Neural-network predictions for real and hypothetical materials:

With ML-r2SCAN+rVV10 with HSE06 band edges, we obtain for the H interstitial in CuKS [Pnma] (remark: further charges may be stable) an ε(+1/0) − Ev of 1.0 eV. With ML-HSE, we obtain for Ir3Pt2Tl3Te10 [C2/m] a predicted band gap of 0.0 eV. Calculations on the (20-1) surface plane of Si13Ni2 [C2/m] with ML-r²SCAN yield a work function of 4.8 eV. With ML-r2SCAN+rVV10, we obtain for Sr2PoBr2 [P-3m1] a conduction-band effective mass of 0.5 m_0. With ML-r²SCAN, we obtain for Cr4MnAgS8 [F-43m] a bulk modulus B of 89 GPa. Calculations on amorphous 31.6Al2O3–50SiO2–18.4GeO2 (mol%) with ML-r2SCAN+rVV10 (remark: a learned potential made the glass) yield an energy of formation of -2.8 eV per atom. Calculations on Sn replacing Ge in Ag2GeS3 [Cmc21] with ML-r2SCAN with HSE06 band edges (remark: further charges may be stable) yield an ε(+1/0) − Ev of 0.1 eV. With ML-r2SCAN+rVV10, we obtain for F-43m ZnS(110) on Fd-3m Si(111) (remark: this method failed a lab check) a W_sep of 1.5 J m⁻². With ML-r²SCAN, we obtain for Hf2RuGe2 [C2/m] a modulus of elasticity in shear of 74 GPa. Calculations on KMgF3(110) covered by Ni(111) with ML-r2SCAN+rVV10 with HSE06 band edges yield a Schottky barrier to the conduction band of 3.5 eV. Calculations on the (0001) surface of Mg3Sc5Zn9Ru [P-62m] with ML-r²SCAN yield a work function of 3.6 eV. With ML-r²SCAN, we obtain for Co2GaGe3Se8 [Cmmm] an intrinsic resistivity at 300 K of 85 μΩ·cm. Calculations on PdRh6Cr [P4/mmm] with ML-r²SCAN yield a bulk modulus B of 242 GPa. With ML-r2SCAN+rVV10, we obtain for the (11-1) surface plane of BiI4 [C2/m] an ionisation energy of 6.4 eV. Calculations on PtPdTiSc [F-43m] with ML-r²SCAN yield a formation energy from the elements of -0.9 eV per atom. With ML-r2SCAN+rVV10, we obtain for the (110) surface plane of AuK2Sb [Cmcm] (from the bulk band edges) an ionisation energy of 2.6 eV.